trigonal Y8Ti8SiGe in P3m1, no. 156 was studied in ML-r²SCAN, where its ε1 at 633 nm equals 0.7.